Estimates for ideal, clean interfaces

| Crystal | Method | Remark | Work of separation [J m-2] |
|---|---|---|---|
| Zr(0001)/SrMg2Bi2(0001) junction | estimated r²SCAN+rVV10 | this method failed a lab check: work of separation | 1.66 |
| Pm-3m AuZn(111) on P6/mmm YCo5(0001) | estimated r²SCAN+rVV10 | - | 3.45 |
| Fddd Ag2SO4(001) on Pnna SnWO4(010) | estimated r²SCAN+rVV10 | - | 0.63 |
| HfSiS(001)/ScPd3(110) junction | estimated r²SCAN+rVV10 | - | 1.62 |
| BaMg2Bi2(0001)/hexagonal MoTe2(0001) junction | estimated r²SCAN+rVV10 | - | 0.4 |
| V2C(010)/c-BN(111)B junction | estimated r²SCAN+rVV10 | this method failed a lab check: work of separation | 4.48 |
| Na3OCl(110)/LaGaO3(001) junction | estimated r²SCAN+rVV10 | - | 0.79 |
| PbCl2(100)/GeS(100) junction | estimated r²SCAN+rVV10 | - | 0.22 |